Machine-learning estimates, not calculations

- BaHBr(001) (P4/nmm) with an IrO2(100) (P42/mnm) overlayer: ML-estimated r2SCAN+rVV10 (remark: this method failed a lab check: work of separation) ideal work of separation 1.26 J m⁻²
- ZnSb2O6(100) (P42/mnm) with a LaPd3(100) (Pm-3m) overlayer: ML-estimated r2SCAN+rVV10 (remark: this method failed a lab check: work of separation) ideal work of separation 2.67 J m⁻²
- Rh2P(111) (Fm-3m) with an Ag(100) (Fm-3m) overlayer: ML-estimated r2SCAN+rVV10 ideal work of separation 2.19 J m⁻²
- CaMg2Bi2(0001) (P-3m1) with a SnSe(100) (Pnma) overlayer: ML-estimated r2SCAN+rVV10 ideal work of separation 0.58 J m⁻²
- Y2C(0001) (R-3m) with a TiSi(001) (Pnma) overlayer: ML-estimated r2SCAN+rVV10 ideal work of separation 2.56 J m⁻²
- Cs2SnCl6(111) (Fm-3m) with a CaAgAs(0001) (P-62m) overlayer: ML-estimated r2SCAN+rVV10 ideal work of separation 0.82 J m⁻²
- Nb3Au(100) (Pm-3n) with an Y2C3(100) (I-43d) overlayer: ML-estimated r2SCAN+rVV10 ideal work of separation 2.63 J m⁻²
- Mg(10-11) (P63/mmc) with a LiPd(0001) (P-6m2) overlayer: ML-estimated r2SCAN+rVV10 ideal work of separation 2.88 J m⁻²
- P63/mmc RhTe(10-10) on P63mc ZnS(10-10): ML-estimated r2SCAN+rVV10 (remark: this method failed a lab check: work of separation) ideal work of separation 0.39 J m⁻²
- F-43m InP(110) on P-3m1 MgO2H2(0001): ML-estimated r2SCAN+rVV10 ideal work of separation 0.28 J m⁻²
- Ta3Al2C(100) (P4132) with a FePt(101) (P4/mmm) overlayer: ML-estimated r2SCAN+rVV10 ideal work of separation 3.74 J m⁻²
- TeO2(110) (P41212) with a SmSI(0001) (R-3m) overlayer: ML-estimated r2SCAN+rVV10 ideal work of separation 0.18 J m⁻²
- Pm-3m MgAu(110) on Pm-3m ZrRu(100): ML-estimated r2SCAN+rVV10 ideal work of separation 3 J m⁻²
- Al(100) (Fm-3m) with an Ir3Si4(100) (Pnma) overlayer: ML-estimated r2SCAN+rVV10 ideal work of separation 2.72 J m⁻²
- CoGa(110) (Pm-3m) with a Ti(10-11) (P63/mmc) overlayer: ML-estimated r2SCAN+rVV10 ideal work of separation 4.17 J m⁻²
- W2B(211) (I4/mcm) with a Cu2SnTe3(010) (Imm2) overlayer: ML-estimated r2SCAN+rVV10 ideal work of separation 2.22 J m⁻²
- Nb(110) (Im-3m) with a TaSi2(0001) (P6422) overlayer: ML-estimated r2SCAN+rVV10 ideal work of separation 4.87 J m⁻²
- YSb(100) (Fm-3m) with a NbP(101) (I41md) overlayer: ML-estimated r2SCAN+rVV10 ideal work of separation 1.59 J m⁻²
- Ga(010) coating on MoO2(−101): ML-estimated r2SCAN+rVV10 (remark: this method has passed no lab check, and failed one on pairs that react) ideal work of separation 1.23 J m⁻²
- I-4 Ni3P(101) on P3112 V6C5(0001): ML-estimated r2SCAN+rVV10 ideal work of separation 4.23 J m⁻²
- LuMg(100) (Pm-3m) with an AcH2(111) (Fm-3m) overlayer: ML-estimated r2SCAN+rVV10 ideal work of separation 1.7 J m⁻²
- MgPd(110) (Pm-3m) with a PdSb2(111) (Pa-3) overlayer: ML-estimated r2SCAN+rVV10 ideal work of separation 2.03 J m⁻²
- AgCuS(010) (Cmcm) with a Zn2SnO4(010) (Imma) [spinel (110)] overlayer: ML-estimated r2SCAN+rVV10 ideal work of separation 0.98 J m⁻²
- P-3m1 MgO2H2(0001) on P-3m1 SnS2(0001): ML-estimated r2SCAN+rVV10 ideal work of separation 0.27 J m⁻²